Predictions of a model fitted to DFT for known or invented materials (not first-principles results).

| Formula | Space group | Case | Method | Vacuum work function [eV] |
|---|---|---|---|---|
| Pt-Ni compound Pt3Ni2 | I4/mmm, tetragonal | (001) facet | ML-r²SCAN | 5.36 |